# Values estimated by a neural network

Ca2Ni3ZnP4 (space group P-4m2) was studied in ML-r2SCAN meta-GGA, where its elastic constant (C44) equals 63.8 GPa.
LiAg2PSe4 (space group I-4) was studied in ML-r2SCAN meta-GGA, where its gap slope with pressure equals 47 meV/GPa.